Estimated by a model fitted to DFT

## ZrIr3(100) [Pm-3m] on top of TaNi2(001) [I4/mmm]
estimated r2SCAN+rVV10 results
work of separation: 5.3 J/m²